Note: every value here is a machine-learned estimate of the named method's result; none was calculated or measured. Some random noise has been added.

In the ML-r2SCAN description of the alpha-FeSi2 (tetragonal)/Si(001) heterointerface hosting one Na atom in an interstitial position (remark: an idealized interface), the segregation energy per atom (most stable interface position minus a position inside the semiconductor) is -2.71 eV.
Based on ML-r2SCAN, the segregation energy (negative when the best interface site is more stable than a site inside the semiconductor) for a single O interstitial located at the Ge(001)/Au2Ga boundary (remark: an idealized interface) is estimated at -0.1 eV.
System: a single H interstitial located at the Si(110)/Mo2C (ζ-Fe2N type) boundary (remark: an idealized interface); functional: ML-r2SCAN; solute segregation energy (energy with the dopant at its preferred interface site less that with it in the semiconductor): -0.99 eV.
With exchange and correlation described by ML-r2SCAN, the interface segregation energy (lowest-energy interface site minus semiconductor bulk site) for an extra W atom between lattice sites at the boundary between Si(111) and a film of LaIr5 (remark: an idealized interface) is -1.5 eV.
The table lists the ML-r2SCAN bulk-to-interface segregation energy for the Nb_i defect at the boundary between Si(111) and a film of CuZn (relaxed from COD 9008814) (remark: an idealized interface) as about -1.1 eV.
If you need the minimum segregation energy (interface minus semiconductor interior, at the most favourable site) for Cr at an interstitial site at the boundary between Si(110) and a film of Sb (remark: an idealized interface), ML-r2SCAN gives about -0.5 eV.
According to ML-r2SCAN, the segregation energy per dopant atom for one F atom in an interstitial position at the GdSi/Si(110) interface (remark: an idealized interface) equals -3.5 eV.
System: an interface between Ru and Ge(110) containing In on a host lattice site (remark: an idealized interface); functional: ML-r2SCAN; segregation energy (dopant energy at the best interface site minus that inside the semiconductor): -1.14 eV.
Q: What is the ML-r2SCAN interfacial segregation energy for the Zn_Si substitutional defect placed at the HfIr3 (relaxed from COD 1522740)-on-SiGe(110) interface (remark: an idealized interface)? A: about -0.56 eV.
System: the Rh (fcc)/Si(111) interface with a single vanadium interstitial (remark: an idealized interface); functional: ML-r2SCAN; interface segregation energy: -1.8 eV.
For reference, the ML-r2SCAN interface segregation energy (referenced to the dopant inside the semiconductor, negative if the best interface site attracts it) for Sn occupying one Si site at the interface between Ca5Ge3 and Si(110) (remark: an idealized interface) is -0.87 eV.
System: one Sn atom in place of a host Si atom sitting between the amorphous Y2Zr2O7 film and the Si3Ge(001) surface (remark: an idealized interface; a learned potential made the glass); functional: ML-r2SCAN; bulk-to-interface transfer energy (dopant energy at the best interface site minus that in the semiconductor): -0.2 eV.
The table lists the ML-r2SCAN segregation energy (energy change on moving the dopant from inside the semiconductor to its most stable interface site) for interstitial Fe at the Ge(001) face beneath a layer of RuB2 (remark: an idealized interface) as -1.99 eV.
With ML-r2SCAN, the bulk-to-interface transfer energy (dopant energy at the best interface site minus that in the semiconductor) for the Bi_Ge substitutional defect in the interfacial region of FeGe/Ge(001) (remark: an idealized interface) is -1.4 eV.
What does ML-r2SCAN give for the interface segregation energy (referenced to the dopant inside the semiconductor, negative if the best interface site attracts it) of Co at an interstitial site at the interface that Si(001) forms with PtZn (remark: an idealized interface)? -1.8 eV.
